Estimates for ideal, clean interfaces

emplectite BiCuS2(001) grown on monoclinic Sb2AsS2(20-1); ML-r2SCAN+rVV10; separation work: 0.35 J/m2
monoclinic CoGe(110) grown on AlB2-type ThNi2(0001); ML-r2SCAN+rVV10; separation work: 3.89 J/m2
orthorhombic ScGe(001) grown on hexagonal Ti(0001); ML-r2SCAN+rVV10; separation work: 3.17 J/m2
Ta(110) on MoB(110) (α-MoB structure); ML-r2SCAN+rVV10 (remark: this method has passed no lab check, and failed one on pairs that react); ideal work of separation (W_sep): 4.69 J/m2
Ni(111) deposited on Mo-terminated Mo3Si(001) (A15 type); ML-r2SCAN+rVV10 (remark: this method has passed no lab check, and failed one on pairs that react); ideal work of separation (W_sep): 3.89 J/m2
I4/mmm TiAl3(112) on Fm-3m MgS(100); ML-r2SCAN+rVV10 (remark: this method failed a lab check: work of separation); separation work: 0.93 J/m2
Fm-3m ZrB12(100) on I4/mmm TiAl3(001); ML-r2SCAN+rVV10; separation work: 4.3 J/m2
trigonal Ti2O(01-11) grown on orthorhombic KAuO2(001); ML-r2SCAN+rVV10 (remark: this method failed a lab check: work of separation); separation work: 0.24 J/m2
orthorhombic Ir2Si(010) grown on TiSi2(010) (Cmcm); ML-r2SCAN+rVV10; separation work: 4.49 J/m2
cubic BaF2(111) grown on tetragonal BiOF(001); ML-r2SCAN+rVV10; separation work: 0.56 J/m2
orthorhombic Y3TaO7(100) grown on t-HfO2(001); ML-r2SCAN+rVV10; separation work: 1.43 J/m2
CsCl-type HoRh(111) grown on cubic La(111); ML-r2SCAN+rVV10; separation work: 2.84 J/m2
orthorhombic FeSe2(001) grown on palmierite-type Ba3P2O8(0001); ML-r2SCAN+rVV10; separation work: 0.42 J/m2
tetragonal Mo3B2(201) grown on cubic ZnGa2O4(110); ML-r2SCAN+rVV10 (remark: this method failed a lab check: work of separation); separation work: 2.15 J/m2
cubic ScPt3(100) grown on α-B6O(0001); ML-r2SCAN+rVV10 (remark: this method failed a lab check: work of separation); separation work: 3.9 J/m2
orthorhombic Nb2B3(010) grown on tetragonal NbAs(001); ML-r2SCAN+rVV10; separation work: 4.01 J/m2
orthorhombic TiGe2(001) grown on orthorhombic Si2N2O(010); ML-r2SCAN+rVV10 (remark: this method failed a lab check: work of separation); separation work: 2.05 J/m2
Hf(0001) on NbN(110) (rock salt structure); ML-r2SCAN+rVV10 (remark: this method has passed no lab check, and failed one on pairs that react); ideal work of separation (W_sep): 4.25 J/m2
R-3m MoB2(01-12) on Fd-3m Bi2Ru2O7(111); ML-r2SCAN+rVV10; separation work: 2.82 J/m2
hexagonal Nd2O3(01-11) grown on orthorhombic PdF4(110); ML-r2SCAN+rVV10; separation work: 2.86 J/m2
cubic TiRu(100) grown on cubic LaS(100); ML-r2SCAN+rVV10; separation work: 2.55 J/m2
P63/mmc Ru(10-10) on P63/mmc Ti(0001); ML-r2SCAN+rVV10; separation work: 6.09 J/m2
cubic pyrochlore Ca2Ta2O7(100) grown on polar orthorhombic ZrO2(100); ML-r2SCAN+rVV10; separation work: 1.79 J/m2
tetragonal TaRu(101) grown on tetragonal Ti2N(210); ML-r2SCAN+rVV10; separation work: 4.1 J/m2
hexagonal NbSe2(0001) grown on tetragonal Ti5Si4(100); ML-r2SCAN+rVV10; separation work: 1.94 J/m2
cubic ZrB12(111) grown on tetragonal MnIr(110); ML-r2SCAN+rVV10; separation work: 4.85 J/m2
α-Al(100) grown on cubic Fe(100); ML-r2SCAN+rVV10; separation work: 4.95 J/m2
orthorhombic Ru4Si3(001) grown on trigonal AgScSe2(10-10); ML-r2SCAN+rVV10 (remark: this method failed a lab check: work of separation); separation work: 1.52 J/m2
L12 ScRh3(100) grown on Cu3Au-type VIr3(111); ML-r2SCAN+rVV10; separation work: 4.95 J/m2
P63/mmc MoTe2(0001) on P63mc CdS(10-10); ML-r2SCAN+rVV10; separation work: 0.3 J/m2
H-phase Ti2AlN(0001) grown on cubic Cs2GeF6(111); ML-r2SCAN+rVV10 (remark: this method failed a lab check: work of separation); separation work: 0.58 J/m2
Sr(111) on Pb-ended PbTiO3(100) (tetragonal perovskite structure); ML-r2SCAN+rVV10 (remark: this method failed a lab check: a work of adhesion's change between two substrates); ideal work of separation (W_sep): 1.02 J/m2